Machine-learning estimates, not calculations

{"compound": "bcc Cs(110)/rhombohedral LaAlO₃(11-20)", "method": "ML-estimated r2SCAN+rVV10", "remark": "this method failed a lab check: work of separation", "work of separation [J/m²]": 0.5}
{"compound": "Fm-3m TiC(100) on Fm-3m KCl(100)", "method": "ML-estimated r2SCAN+rVV10", "remark": "this method failed a lab check: work of separation", "work of separation [J/m²]": 0.3}
{"compound": "tetragonal WB(001)/tetragonal MnPd(101)", "method": "ML-estimated r2SCAN+rVV10", "work of separation [J/m²]": 3.4}
{"compound": "cubic TiN(100)/MgCu2-type ZrW₂(100)", "method": "ML-estimated r2SCAN+rVV10", "work of separation [J/m²]": 2.7}
{"compound": "R-3c Zr3O(11-23) on Pm-3m SrTl(110)", "method": "ML-estimated r2SCAN+rVV10", "work of separation [J/m²]": 2}
{"compound": "Sr(111) on a TiSi-terminated Ti₅Si₃(10−11) substrate", "method": "ML-estimated r2SCAN+rVV10", "remark": "this method has passed no lab check, and failed one on pairs that react", "work of separation [J/m²]": 1.8}
{"compound": "P4/mmm MnAl(201) on I-43d Th3Sb4(110)", "method": "ML-estimated r2SCAN+rVV10", "remark": "this method failed a lab check: work of separation", "work of separation [J/m²]": 2.1}
{"compound": "Pm-3n V3Si(100) on Im-3m Na(100)", "method": "ML-estimated r2SCAN+rVV10", "work of separation [J/m²]": 1.3}
{"compound": "Fm-3m Rh(111) on Pm-3m ThRh3(110)", "method": "ML-estimated r2SCAN+rVV10", "work of separation [J/m²]": 4.2}
{"compound": "B2 SmRh(100)/cubic Cu₃NbS₄(100)", "method": "ML-estimated r2SCAN+rVV10", "remark": "this method failed a lab check: work of separation", "work of separation [J/m²]": 2.2}
{"compound": "hexagonal ScTe(10-10)/orthorhombic ZrPtGe(001)", "method": "ML-estimated r2SCAN+rVV10", "work of separation [J/m²]": 1.6}
{"compound": "cubic Cs₂PtCl₆(111)/rhombohedral InSe(0001)", "method": "ML-estimated r2SCAN+rVV10", "work of separation [J/m²]": 0.2}
{"compound": "trigonal Sc₂C(01-11)/orthorhombic AuSn₄(110)", "method": "ML-estimated r2SCAN+rVV10", "work of separation [J/m²]": 1.9}
{"compound": "Pnma ThSe2(100) on P-3m1 SrZn2P2(10-11)", "method": "ML-estimated r2SCAN+rVV10", "work of separation [J/m²]": 0.4}
{"compound": "tetragonal InBi(001)/pyrochlore Gd₂Ti₂O₇(100)", "method": "ML-estimated r2SCAN+rVV10", "remark": "this method failed a lab check: work of separation", "work of separation [J/m²]": 0.5}
{"compound": "Pm-3m YZn(100) on Pm-3m TmAu(110)", "method": "ML-estimated r2SCAN+rVV10", "work of separation [J/m²]": 2.3}
{"compound": "cubic YMg(111)/cubic RuTe₂(100)", "method": "ML-estimated r2SCAN+rVV10", "remark": "this method failed a lab check: work of separation", "work of separation [J/m²]": 2.6}
{"compound": "tetragonal FeNi(001)/cubic PbSe(100)", "method": "ML-estimated r2SCAN+rVV10", "remark": "this method failed a lab check: work of separation", "work of separation [J/m²]": 1.9}
{"compound": "hexagonal LaCu₂(10-10)/orthorhombic Cr₃C₂(100)", "method": "ML-estimated r2SCAN+rVV10", "work of separation [J/m²]": 3.2}
{"compound": "orthorhombic Pd₃S(001)/cubic ScNiBi(110)", "method": "ML-estimated r2SCAN+rVV10", "remark": "this method failed a lab check: work of separation", "work of separation [J/m²]": 2.3}
{"compound": "cubic Nb₃Pt(100)/tetragonal Zr₂Ni(101)", "method": "ML-estimated r2SCAN+rVV10", "work of separation [J/m²]": 4.2}
{"compound": "orthorhombic TiSi(110)/monoclinic ScTaO₄(110)", "method": "ML-estimated r2SCAN+rVV10", "remark": "this method failed a lab check: work of separation", "work of separation [J/m²]": 1.5}
{"compound": "half-Heusler LiAlSi(100)/orthorhombic RuAs₂(101)", "method": "ML-estimated r2SCAN+rVV10", "work of separation [J/m²]": 2.4}
{"compound": "orthorhombic LaRh(111)/fcc Cu(100)", "method": "ML-estimated r2SCAN+rVV10", "work of separation [J/m²]": 2.5}
{"compound": "trigonal Sc₂C(0001)/B2 NdCd(100)", "method": "ML-estimated r2SCAN+rVV10", "work of separation [J/m²]": 2.2}
{"compound": "tetragonal MoO₂(101)/rhombohedral NaScO₂(0001)", "method": "ML-estimated r2SCAN+rVV10", "remark": "this method failed a lab check: work of separation", "work of separation [J/m²]": 0.7}
{"compound": "hexagonal Zr(10-11)/full-Heusler Co₂FeAl(110)", "method": "ML-estimated r2SCAN+rVV10", "work of separation [J/m²]": 4}
{"compound": "3C-Ag(100)/P-AuBr(001)", "method": "ML-estimated r2SCAN+rVV10", "remark": "this method failed a lab check: work of separation", "work of separation [J/m²]": 0.6}
{"compound": "trigonal TiTe₂(0001)/orthorhombic Cu₃Sn(021)", "method": "ML-estimated r2SCAN+rVV10", "work of separation [J/m²]": 0.7}
{"compound": "orthorhombic SrHfO₃(010)/trigonal CaZn₂As₂(10-11)", "method": "ML-estimated r2SCAN+rVV10", "work of separation [J/m²]": 1}
{"compound": "tetragonal MoO₂(101)/face-centered cubic Al(100)", "method": "ML-estimated r2SCAN+rVV10", "work of separation [J/m²]": 2.3}
{"compound": "tetragonal Ba₂ZnN₂(101)/tetragonal BaTe₂(112)", "method": "ML-estimated r2SCAN+rVV10", "work of separation [J/m²]": 0.9}